# Surrogate-model predictions

Q: What does ML-r2SCAN+rVV10 shifted to the HSE06 gap give for K2PtAs2Se6 (P-3)?
A: The refractive index at 589 nm (along c) is 3.03.

Task: estimate the ML-r²SCAN result for calcium iridium scandium silicide (Ca2Ir3ScSi4) (P-4m2).
Answer: absorption of a small sphere in water (400 to 700 nm) 24.6 μm²/μm³